Learned estimates of DFT results for real and hypothetical materials (not simulated directly)

Compound & Space group & Functional & Result \\
\hline
SrTiO$_3$(100) deposited on monoclinic Ga$_2$O$_3$(100) & - & ML-r2SCAN+rVV10 with HSE06 band edges & conduction band discontinuity ΔE$_c$ (positive if higher in SrTiO$_3$) -0.35 eV \\
Ca$_2$MgZn$_{12}$Pd$_{21}$ & R-3m, No. 166 & ML-r2SCAN meta-GGA & Pugh's ratio B/G 2.98 \\
ordered Sr$_{0.5}$Ba$_{1.5}$Ni & C2/m, No. 12 & ML-r2SCAN+rVV10 & mean atomic volume 41.3 Å^3/atom \\
Ca$_2$Tl$_6$CdF$_{24}$ & Cm, No. 8 & ML-r2SCAN shifted to the HSE06 gap & direct absorption coefficient at 589 nm 0.0 per μm \\